Estimates for ideal, clean interfaces

compound  functional  remark  W_sep [J m⁻²]
tetragonal Pt2Si(100) deposited on trigonal Ta2C(01-11)  surrogate r2SCAN+rVV10  -  3.52
tetragonal TiAlN2(001) [rock salt (100)] deposited on orthorhombic VB(010)  surrogate r2SCAN+rVV10  -  6.55
tetragonal AgInS2(110) deposited on trigonal BeF2(01-11)  surrogate r2SCAN+rVV10  -  0.63
4H SiC(10-10) deposited on zircon-type CaCrO4(110)  surrogate r2SCAN+rVV10  -  2.17
cubic YSb(100) deposited on chalcopyrite MgGeAs2(001)  surrogate r2SCAN+rVV10  this method failed a lab check: work of separation  1.04
t-HfO2(100) deposited on ReO3-type ScF3(110)  surrogate r2SCAN+rVV10  -  1.47
Fm-3m AcH2(111) on P63/mmc SrCuAs(0001)  surrogate r2SCAN+rVV10  this method failed a lab check: work of separation  0.53
P63/mmc AuSn(0001) on I4/mcm Fe2B(001)  surrogate r2SCAN+rVV10  -  2.85
hexagonal V2AlC(0001) deposited on orthorhombic Rb2PtS2(001)  surrogate r2SCAN+rVV10  this method failed a lab check: work of separation  0.58
rhombohedral PdCoO2(01-15) deposited on cubic NaF(100)  surrogate r2SCAN+rVV10  this method failed a lab check: work of separation  0.51
cubic TiN(100) deposited on cubic ZrO2(110)  surrogate r2SCAN+rVV10  this method failed a lab check: work of separation  1.58
hexagonal AlN(0001)A deposited on orthorhombic GdAlO3(110)  surrogate r2SCAN+rVV10  -  2.6
rhombohedral Ni3S2(10-11) deposited on cubic Cu3NbSe4(100)  surrogate r2SCAN+rVV10  this method failed a lab check: work of separation  1.15
L12 ThRh3(100) deposited on cubic HfRu(111)  surrogate r2SCAN+rVV10  -  5.17
cubic La(100) deposited on hexagonal MoP(10-10)  surrogate r2SCAN+rVV10  -  3.58
cubic CoSi2(110) deposited on rutile-type IrO2(100)  surrogate r2SCAN+rVV10  -  3.66
tetragonal TiGa3(101) deposited on tetragonal Ti5Te4(110)  surrogate r2SCAN+rVV10  -  1.32
B2 NdHg(111) deposited on tetragonal CuAu(110)  surrogate r2SCAN+rVV10  -  2.32
tetragonal Ni3P(100) deposited on cubic RuAl(100)  surrogate r2SCAN+rVV10  -  5.06
tetragonal CoPt(100) deposited on tetragonal ZnCN2(110)  surrogate r2SCAN+rVV10  this method failed a lab check: work of separation  1.11
orthorhombic V3B4(001) deposited on tetragonal La2O2Te(103)  surrogate r2SCAN+rVV10  this method failed a lab check: work of separation  1.67
Fd-3m LuIr2(100) on Pm-3m Pd3Sn(110)  surrogate r2SCAN+rVV10  -  3.71
β-TeO3(01-12) deposited on orthorhombic BaCl2(001)  surrogate r2SCAN+rVV10  -  0.83
Pnma NiSi(001) on P4/nmm HfSiS(001)  surrogate r2SCAN+rVV10  -  1.09